Machine-learning estimates, not calculations

{"formula": "Cmcm CrB(010) on Pbam PbZrO3(001)", "xc": "surrogate r²SCAN+rVV10", "remark": "this method failed a lab check: work of separation", "ideal work of separation [J/m²]": 3.67}